formula, symmetry, system, method, remark, result
"a-Te-As-Nb (40 at.% As and 14 at.% Nb, balance Te)", -, -, ML-r2SCAN+rVV10, a learned potential made the glass, Young's modulus 25.0 GPa
Se, P3121, N substitutional, ML-DD-RSH-CAM, further charges may be stable, transition level above valence band (0/-1) 0.74 eV
Ag2MgSnTe4, Pc, temperature: 300, ML-DFT-r2SCAN, -, mean lattice thermal conductivity with one isotope of each element at 300 K by the Boltzmann equation in r2SCAN 0.90 W/(m K)
"Co-Fe-Zr-Ni metallic glass (16 at.% Fe, 7 at.% Zr and 6 at.% Ni, balance Co)", -, -, ML-DFT-r2SCAN, a learned potential made the glass, density 8.49 g/cm³
Rh(111)/Al-terminated Ti2AlN(0001) (211 MAX type) stack, -, -, ML-r2SCAN+rVV10, this method failed a lab check, work of separation 5.07 J/m²
F-43m HfPdSn(110) on P42/mnm MnF2(110), -, -, ML-r2SCAN+rVV10, this method failed a lab check, work of separation 1.34 J/m²
Co3Mn gate electrode on Al2O3, -, -, ML-DFT-r2SCAN, a learned potential made the glass, unrelaxed work of separation 1.75 J/m²
Al2MoBO6, Pnma, -, ML-DFT-HSE06, -, predicted band gap 4.10 eV
largely disordered AgOs on amorphous ZrO2, -, -, ML-DFT-r2SCAN, a learned potential made the glass; this method failed a lab check, effective work function 4.12 eV
YbAg2Al3, P6/mmm, -, ML-DFT-r2SCAN, -, bulk modulus 87 GPa
Ni2SnBr6, P-31c, -, ML-r2SCAN+rVV10, -, formation energy -0.66 eV per atom
Sr4MgFe2O6S2, P-4m2, 300 K, ML-DFT-r2SCAN, -, isotopically pure lattice thermal conductivity 4.8 W/(m K)
TiSe2–1L antimonene interface, -, -, ML-r2SCAN+rVV10 with HSE06 band edges, this method failed a lab check, electron barrier 1.59 eV
orthorhombic Gd2Si2O7, Pnma, -, ML-DFT-HSE06, -, electronic permittivity 3.09
"a-Ge-Te (49 at.% Te, balance Ge)", -, -, an ML model of a learned potential, -, density 5.35 g/cm³
MgCdSn2As4, I-4, temperature: 300, ML-DFT-r2SCAN, -, mean lattice thermal conductivity with one isotope of each element at 300 K by the Boltzmann equation in r2SCAN 8.8 W/(m K)
Pt(001)/RuB2(210) (ruthenium diboride type) stack, -, -, ML-r2SCAN+rVV10, this method failed a lab check, work of separation 4.23 J/m²
Sc7MoB24O48, P1, -, ML-r2SCAN and HSE06, -, static dielectric constant 5.35
amorphous silicon zirconium tellurium oxide (Si0.7Zr0.17Te0.13O2), -, -, ML-r2SCAN+rVV10, a learned potential made the glass, density 3.11 g/cm³
"a-SiAlON (32.9 at.% Si, 6.7 at.% Al, 29.6 at.% O and 30.8 at.% N)", -, -, ML-r2SCAN+rVV10, a learned potential made the glass, density 2.82 g/cm³
"amorphous calcium hafnium barium oxide (Hf/(Ca+Hf+Ba) = 0.46, Ba/(Ca+Hf+Ba) = 0.04)", -, -, ML-r2SCAN+rVV10, a learned potential made the glass, Young's modulus 95 GPa
Pm-3m PbTiO3(100) on C2/m Ga2O3(100), -, -, ML-r2SCAN+rVV10 with HSE06 band edges, -, valence offset (film less substrate) 1.21 eV
K8Na4TcRu2F18, Pm, -, ML-DFT-r2SCAN, -, hole mass 33 m_e
interface between TaMoN and ZnO(0001), -, -, ML-r2SCAN with HSE06 band edges, this method failed a lab check, electron barrier -0.62 eV